# Properties predicted by machine learning for known or invented materials

Formula; Theory; Remark; Result
iron (110) contact to bismuth oxyiodide monolayer; ML-r2SCAN+rVV10 with HSE06 band edges; this method failed a lab check; n-type Schottky barrier height -0.60 eV
amorphous alumina–BeHf interface; ML-r2SCAN meta-GGA; a learned potential made the glass; unrelaxed interfacial separation energy per unit area 3.58 J m⁻²